Surrogate-model predictions

1. monoclinic HfO2 (space group P21/c), Be on Hf's site next to F on O's site: estimated HSE06 (remark: shallow levels aren't counted) trap depth E_c − E_t (2+/+) 5.25 eV
2. HfZrO4 (space group Pc), La on Hf's site next to S on O's site, an ordered alloy: estimated HSE06 (remark: shallow levels aren't counted) trap depth E_c − E_t (3+/+) 3.89 eV
3. low quartz (silicon(IV) oxide), O monovacancy adjacent to substitutional Te on the O site: surrogate HSE06 (remark: shallow levels aren't counted) trap depth E_c − E_t (2+/0) 4.95 eV
4. alpha-aluminum(III) oxide, O self-interstitial adjacent to substitutional C on the O site: estimated HSE06 (remark: shallow levels aren't counted) trap depth E_c − E_t (-/2-) 2.74 eV
5. 4H-carborundum, substitutional vanadium on the C site adjacent to substitutional Be on the Si site: surrogate HSE06 (remark: shallow levels aren't counted) trap depth E_c − E_t (0/-) 1.84 eV
6. hafnon (hafnium(IV) silicate), substitutional Sn on the Si site adjacent to substitutional F on the O site: surrogate HSE06 (remark: shallow levels aren't counted) trap depth E_c − E_t (+/-) 2.66 eV
7. β-trisilicon tetranitride, substitutional C on the N site adjacent to substitutional Br on the N site: ML-predicted HSE06 (remark: shallow levels aren't counted) trap depth E_c − E_t (-/3-) 0.11 eV
8. wurtzite gallium mononitride (space group P63mc), N monovacancy adjacent to substitutional Sr on the Ga site: surrogate HSE06 (remark: shallow levels aren't counted) trap depth E_c − E_t (2+/0) 2.16 eV
9. cubic diindium trioxide, substitutional Ca on the In site adjacent to substitutional Al on the In site: ML-predicted HSE06 (remark: shallow levels aren't counted) donor ionization energy (+/0) 2.1 eV
10. diamond cubic elemental silicon, substitutional P adjacent to substitutional Ag: ML-estimated HSE06 (remark: shallow levels aren't counted) donor ionization energy (+/0) 0.83 eV
11. anatase TiO2 (space group I41/amd), Te on O's site next to W on Ti's site: estimated HSE06 (remark: shallow levels aren't counted) donor ionization energy (+/0) 0.27 eV